Surrogate-model predictions for known or invented materials (not simulated directly).

* orthorhombic ordered Al0.5Ga0.5O3 [#44]: ML-r2SCAN+U, with HSE06's ε∞ static k value 6.9
* non-crystalline Ge–As–S (32 at.% Ge, 43 at.% As and 25 at.% S): ML-r2SCAN+D3 (remark: a learned potential made the glass) energy of formation (E_form) -0.02 eV atom⁻¹
* orthorhombic CaMn2O10P2 [#70], Ge-on-Mn substitution: ML-DFT-HSE06 (remark: further charges may be stable) (0/-1) level relative to the valence band maximum 1.62 eV
* NpBr5 [P-1]: ML-r2SCAN+rVV10 effective mass of a hole (m*_h) 7.8 m0